Estimates for ideal, clean interfaces

R-3m B6P(01-12) on P63mc InN(10-10) by surrogate r2SCAN+rVV10 -> W_sep 2.93 J/m²
R-3 Pd20Te7(01-12) grown on P6_3/mmc Be(10-11) by surrogate r2SCAN+rVV10 -> W_sep 2.87 J/m²
R-3m Bi2Se3(0001) grown on R-3m RbSmO2(0001) by surrogate r2SCAN+rVV10 -> W_sep 0.35 J/m²
Pnma Co2Si(101) on P63/mmc Tb(10-10) by surrogate r2SCAN+rVV10 -> W_sep 3.95 J/m²
Cu3Au(111) on TiSi2(111) (C54 structure) by surrogate r2SCAN+rVV10 (remark: this method has passed no lab check, and failed one on pairs that react) -> W_sep 2.56 J/m²
P6_3/mmc Er(0001) grown on Pnma Nb2C(201) by surrogate r2SCAN+rVV10 -> W_sep 3.65 J/m²
Pm-3m NdCd(111) on I4/mcm Hf2Si(001) by surrogate r2SCAN+rVV10 -> W_sep 2.71 J/m²
Pnnm CuSe2(101) grown on Fm-3m ScB12(111) by surrogate r2SCAN+rVV10 -> W_sep 1.99 J/m²
I4/mmm MoSi2(001) grown on P6_222 TaGe2(0001) by surrogate r2SCAN+rVV10 -> W_sep 2.79 J/m²
P4/nmm Ta2Se(001) grown on Fd-3m Si(100) by surrogate r2SCAN+rVV10 (remark: this method failed a lab check: work of separation) -> W_sep 0.61 J/m²
Pmn21 WTe2(001) on F-43m InAs(110) by surrogate r2SCAN+rVV10 (remark: this method failed a lab check: work of separation) -> W_sep 0.24 J/m²
Pm-3m TbMg(100) grown on Pm-3m KMgF3(110) by surrogate r2SCAN+rVV10 (remark: this method failed a lab check: work of separation) -> W_sep 1.09 J/m²
I4/mmm Pa(101) grown on I4/mcm W5Si3(101) by surrogate r2SCAN+rVV10 -> W_sep 4.13 J/m²
P42/ncm AuBr(001) on Pm-3m Sr3BiN(110) by surrogate r2SCAN+rVV10 -> W_sep 0.87 J/m²
Fm-3m Cu(111) on Cmce P(010) by surrogate r2SCAN+rVV10 (remark: this method failed a lab check: work of separation) -> W_sep 1.51 J/m²
P6_3/mcm Y5Ge3(0001) grown on Pa-3 PdAs2(111) by surrogate r2SCAN+rVV10 -> W_sep 3.16 J/m²